ML-r2SCAN+rVV10 gives SbAsSe3 in P21/c a predicted least direct gap slope with log volume of 2.72 eV.
ML-r2SCAN+U gives V5Mg3Br2F22 in P4/mmm, No. 123 a predicted least direct gap slope with log volume of 0.02 eV.
ML-r2SCAN gives GaIn2F9 in P-3m1, No. 164 a predicted least direct gap slope with log volume of -5.96 eV.
ML-r2SCAN gives Sc5Bi3O12 in P-1, No. 2 a predicted least direct gap slope with log volume of 2.16 eV.
ML-r2SCAN predicts that ZnMg2B2O6 in P21/c, No. 14 has a predicted least direct gap slope with log volume of -5.82 eV.
ML-r2SCAN gives ScLuF6 in R-3, No. 148 a predicted least direct gap slope with log volume of -1.16 eV.
ML-r2SCAN predicts that BiAsO3 in Pc, No. 7 has a predicted least direct gap slope with log volume of 1.53 eV.
ML-r2SCAN+U gives Sr2NiSe2O6F2 in P21/c, No. 14 a predicted least direct gap slope with log volume of -0.19 eV.
ML-r2SCAN+U predicts that Ba2PtTeO6 in Fm-3m has a predicted least direct gap slope with log volume of -4.02 eV.
ML-r2SCAN+rVV10 gives ordered K0.5Na0.5GaSe2 in P1, No. 1 a predicted least direct gap slope with log volume of -1.90 eV.
ML-r2SCAN predicts that Mn12Pb4Mg14O35 in P-4m2, No. 115 has a predicted least direct gap slope with log volume of 1.74 eV.
ML-r2SCAN gives Sn3Sr4O10 in I4/mmm, No. 139 a predicted least direct gap slope with log volume of -10.68 eV.
ML-r2SCAN+rVV10 predicts that SnCaN2 in I-42d, No. 122 has a predicted least direct gap slope with log volume of -1.66 eV.
ML-r2SCAN+U predicts that Mo3Ga4In2Ca3O18 in P-1, No. 2 has a predicted least direct gap slope with log volume of -0.11 eV.
ML-r2SCAN+U predicts that Al2SnSr2O7 in P-421m, No. 113 has a predicted least direct gap slope with log volume of -3.10 eV.
ML-r2SCAN+rVV10 gives C14H18N2OS in P-1, No. 2 a predicted least direct gap slope with log volume of 0.87 eV.
ML-r2SCAN predicts that C17H13NO2 in P21, No. 4 has a predicted least direct gap slope with log volume of 0.97 eV.
ML-r2SCAN predicts that silver hexafluoroantimonate(V) (AgSbF6) in R-3, No. 148 has a predicted least direct gap slope with log volume of 1.74 eV.
ML-r2SCAN+rVV10 gives Ta2Rb4S11 in P-1, No. 2 a predicted least direct gap slope with log volume of 0.85 eV.
ML-r2SCAN predicts that Bi3Ti6Sm7Se6O21 in P-1, No. 2 (remark: 4f levels left out) has a predicted least direct gap slope with log volume of 0.31 eV.
ML-r2SCAN+U gives BiV2AlN2O13 in P42nm, No. 102 a predicted least direct gap slope with log volume of -0.55 eV.
ML-r2SCAN gives Sr2GePtO6 in R-3, No. 148 a predicted least direct gap slope with log volume of -4.42 eV.
ML-r2SCAN+rVV10 gives Al2MnSeS3 in P1, No. 1 a predicted least direct gap slope with log volume of 1.90 eV.
ML-r2SCAN gives AlHg2AgS4 in Pmn21, No. 31 a predicted least direct gap slope with log volume of -2.36 eV.